crystal, symmetry, theory, result
cubic Mg2GeAl, No. 225, ML-r2SCAN meta-GGA, zero point energy 33 meV/atom
tetragonal Ti2Al3, No. 83, ML-r2SCAN meta-GGA, widest phonon gap 3 cm-1
orthorhombic SrAgPb2, No. 63, ML-r2SCAN meta-GGA, lowest plasma frequency 3.0 eV
Ti4GaFe8Si3, I4/mmm, ML-r2SCAN meta-GGA, volume 11 Å³/atom
tetragonal LaZnAs2, No. 129, ML-r²SCAN+rVV10, cohesive energy 4.0 eV/atom
triclinic Sr3Eu2(PS4)3F, No. 1, ML-r²SCAN + SOC, valence spin splitting 1.8 meV
orthorhombic ordered MnGa1.5Al1.5, No. 47, ML-r2SCAN meta-GGA, elastic constant (C11) 174 GPa
Mg(HSO4)2, P21/c, ML-HSE06 hybrid DFT, reflectance below the gap 0.040
monoclinic scandium oxyorthosilicate, No. 14, ML-r2SCAN meta-GGA, electron polaron mass 9 m_e
monoclinic W2TeO9, No. 3, ML-HSE06 hybrid DFT, predicted least direct gap 3.5 eV
tetragonal SrNiF4, No. 140, ML-r2SCAN meta-GGA, electron Frohlich coupling 9
trigonal Ba3Te2Se, No. 164, ML-r²SCAN+rVV10 and r²SCAN, hole polaron mass 1.0 m_e